According to ML-r2SCAN meta-GGA, strontium zinc germanide (SrZn<sub>5</sub>Ge<sub>7</sub>) [Imm2, orthorhombic] has a lowest plasmon energy of 14.2 eV.